# Properties predicted by machine learning for known or invented materials (not first-principles results)

At the ML-r²SCAN with HSE06 band edges level, LaPb3/InGaAs2 (001) (remark: this method failed a lab check) shows a hole barrier of 0.86 eV.
At the ML-r²SCAN with HSE06 band edges level, Sr5Si3/F-terminated diamond (001) (remark: this method failed a lab check) shows a hole barrier of 4.49 eV.
At the ML-r²SCAN with HSE06 band edges level, TaNi2 on InGaP2(110) (remark: this method failed a lab check) shows a hole barrier of 0.97 eV.
According to ML-r²SCAN with HSE06 band edges, LaSe on GaN(0001) (remark: this method failed a lab check) has a hole barrier of 2.89 eV.
At the ML-r²SCAN with HSE06 band edges level, Zr5Ge3 on GaN(10-10) (remark: this method failed a lab check) shows a hole barrier of 2.32 eV.
At the ML-r²SCAN with HSE06 band edges level, Zr2Ni/Ga2AsSb (001) (remark: this method failed a lab check) shows a hole barrier of 0.35 eV.
According to ML-r²SCAN with HSE06 band edges, PdSn3/c-BN (110) (remark: this method failed a lab check) has a hole barrier of 3.58 eV.
At the ML-r²SCAN with HSE06 band edges level, ErAu/GaN (10-10) (remark: this method failed a lab check; 4f levels left out) shows a hole barrier of 2.33 eV.
At the ML-r²SCAN with HSE06 band edges level, CoSi/ZnO (10-10) (remark: this method failed a lab check) shows a hole barrier of 2.67 eV.
At the ML-r²SCAN with HSE06 band edges level, ZrNi3/GaN (000-1) (remark: this method failed a lab check) shows a hole barrier of 2.24 eV.
According to ML-r²SCAN with HSE06 band edges, TiRe/N-terminated diamond (110) (remark: this method failed a lab check) has a hole barrier of 2.59 eV.
At the ML-r²SCAN with HSE06 band edges level, TaNi2Ga on SiGe(001) (remark: this method failed a lab check) shows a hole barrier of 0.40 eV.
At the ML-r²SCAN with HSE06 band edges level, MoIr/AlN (0001) (remark: this method failed a lab check) shows a hole barrier of 2.45 eV.
According to ML-r²SCAN with HSE06 band edges, Ni2B/4H-SiC (000-1) (remark: this method failed a lab check) has a hole barrier of 1.91 eV.
At the ML-r²SCAN with HSE06 band edges level, Zr2Ag/6H-SiC (0001) (remark: this method failed a lab check) shows a hole barrier of 2.01 eV.
According to ML-r²SCAN with HSE06 band edges, NiAl/AlN (000-1) (remark: this method failed a lab check) has a hole barrier of 3.49 eV.
According to ML-r²SCAN with HSE06 band edges, NbCo2Ga on AlSb(001) (remark: this method failed a lab check) has a hole barrier of 0.64 eV.
At the ML-r²SCAN with HSE06 band edges level, ZrRu2/Ga2AsSb (001) (remark: this method failed a lab check) shows a hole barrier of 0.35 eV.
According to ML-r²SCAN with HSE06 band edges, ZrIr3/O-terminated diamond (111) (remark: this method failed a lab check) has a hole barrier of 1.49 eV.
According to ML-r²SCAN with HSE06 band edges, VZn3/β-Ga2O3 (100) (remark: this method failed a lab check) has a hole barrier of 3.79 eV.
At the ML-r²SCAN with HSE06 band edges level, Bi/GaN (10-10) (remark: this method failed a lab check) shows a hole barrier of 2.08 eV.
According to ML-r²SCAN with HSE06 band edges, LaPb3 on Si(001) (remark: this method failed a lab check) has a hole barrier of 0.87 eV.
According to ML-r²SCAN with HSE06 band edges, YRh2 on Si(110), with segregated C (remark: this method failed a lab check) has a hole barrier of 0.51 eV.
At the ML-r²SCAN with HSE06 band edges level, TaIr3/GaAs (001) (remark: this method failed a lab check) shows a hole barrier of 0.64 eV.